According to ML-r2SCAN, Ta24Ti2Mo9Ir3 [P21/m] has a shear modulus G of 95 GPa. According to ML-r²SCAN+rVV10, the Ag (111)/1L PtS2 contact has a W_ad (unrelaxed) of 0.89 J m⁻². At the ML-r²SCAN with HSE06 band edges level, Ru on GaN(0001) (remark: this method failed a lab check) shows an electron injection barrier of 1.78 eV. According to ML-r2SCAN, In6Ga18SnBi3Pd20 [P4/mmm] has a formation energy of -0.48 eV/atom. At the ML-r²SCAN with HSE06 band edges level, Br on O's site in SrAl4O7 [C2/c] (in the growth that favours it most) (remark: further charges may be stable) shows a ΔH_f (E_F = E_VBM + E_g/2) of 1.55 eV. According to ML-r2SCAN, the (111) face of lithium aluminum nitride Li3AlN2 [Ia-3] has an ionization energy of 3.25 eV. According to an ML model of the study of a defect (r²SCAN, against HSE06's band edges), Cu_{i} in strontium aluminum oxide Sr2Al6O11 [Pnnm] (remark: further charges may be stable) has a formation energy of the defect with the Fermi level at mid-gap, under growth conditions that favour it of 1.94 eV. At the ML-r²SCAN+rVV10 level, NbGe2 (10-10) on a Sc3InN (100) substrate (remark: this method failed a lab check) shows a work per unit area to separate the interface into two free surfaces of 2.98 J m⁻². According to ML-r2SCAN, V_{Ni}^{0} in iron nickel germanide FeNiGe [Pnma] (Ni-rich) has an E_form of 0.75 eV. At the ML-r2SCAN level, the (010) face of BaSr3Ag intermetallic [Pm] shows a surface energy γ of 0.38 J m⁻². At the ML-r²SCAN+rVV10 level, the potassium copper uranium selenide K2Cu2USe4 [C2/m] shows an average electron effective mass of 5.8 m0. According to ML-HSE06, Ni on As's site in MgAs2 [I4122] (remark: further charges may be stable) has a trap level E_t − E_v (0/-1) of 0.69 eV. At the ML-r²SCAN with hybrid band edges level, the Ge0.4Si0.6O2/InGaAs2 insulator-semiconductor interface (remark: a learned potential made the glass; this method failed a lab check) shows a conduction band offset (CBO, the insulator minus the semiconductor) of 3.31 eV. At the ML-r2SCAN level, Hf2Zr2N3O [C2/m] shows a shear modulus G of 131 GPa. At the ML-r2SCAN level, a crystalline Ti3MoN4 electrode on HfSiO4 (remark: a learned potential made the glass; this method failed a lab check) shows an effective work function of 4.00 eV. At the ML-r²SCAN with HSE06 band edges level, ScH2 on Si(111), with segregated Sb (remark: this method failed a lab check) shows an electron injection barrier of 0.19 eV. At the ML-r2SCAN level, the palladium boride Pd5B2 [C2/c] (remark: without LO-TO splitting) shows a top zone-centre optical mode of 540 cm-1. At the ML-r2SCAN level, Pd in Al at 750 K shows a ΔG_seg (bulk → GB) of -0.37 eV. At the ML-r2SCAN level, V_{Ag}^{0} in silver magnesium fluoride AgMgF3 [R-3] (Ag-rich) shows an E_form of 1.19 eV. According to ML-r2SCAN, crystalline Ta3Pt on amorphous Al2O3 (remark: a learned potential made the glass; this method failed a lab check) has an effective work function of 4.16 eV. According to ML-r²SCAN+rVV10, Ir (111) bonded to rock salt-structured BaO (001) (remark: this method failed a lab check) has a reversible work per unit area to separate the interface into two free surfaces of 1.04 J m⁻². According to ML-r²SCAN with HSE06 band edges, PdSb2 in contact with c-BN (110) (remark: this method failed a lab check) has an electron injection barrier of 2.52 eV. At the ML-r2SCAN level, a neutral O vacancy in VTaO5 [P41212] (O-rich) shows an E_form of 3.93 eV. According to ML-r²SCAN+rVV10, the Rb4H2ClF(100) surface [P2/m] has a surface energy γ of 0.25 J m⁻².